Al7Te6As2P [I-42m] was studied in ML-r2SCAN shifted to the HSE06 gap + SOC, where its refractive index at 589 nm equals 3.03.